# Learned estimates of DFT results for real and hypothetical materials (not calculations)

According to ML-DFT-HSE06, a Cr_Sn center in MgSnAsP [I212121, No. 24] (remark: further charges may be stable) has a transition level above valence band (0/-1) of 0.95 eV. According to ML-r²SCAN with HSE06 band edges, an Al_Si center in BaSi(PO4)2 [C2/m, No. 12] (remark: further charges may be stable) has a transition level above valence band (0/-1) of 1.50 eV. According to ML-DFT-HSE06, a Li_Ca center in CaV2O6 [C2/m, No. 12] (remark: further charges may be stable) has a transition level above valence band (0/-1) of 0.89 eV. According to ML-DFT-HSE06, Ta on W's site in Mg3WN4 [Pmn21] (remark: further charges may be stable) has a transition level above valence band (0/-1) of 0.74 eV. At the ML-r²SCAN with HSE06 band edges level, an O_i center in Ca6TiO8 [Fm-3m, No. 225] (remark: further charges may be stable) shows a transition level above valence band (0/-1) of 3.26 eV. At the ML-DD-RSH-CAM level, N on O's site in AlOF [R-3m] (remark: further charges may be stable) shows a transition level above valence band (0/-1) of 5.70 eV. At the ML-r²SCAN with HSE06 band edges level, an Al_Sn center in HfSnO4 [Cmmm, No. 65] (remark: further charges may be stable) shows a transition level above valence band (0/-1) of 0.96 eV. According to ML-r²SCAN with HSE06 band edges, a S_Rh center in CsRhS2 [R-3m, No. 166] (remark: further charges may be stable) has a transition level above valence band (0/-1) of 1.26 eV.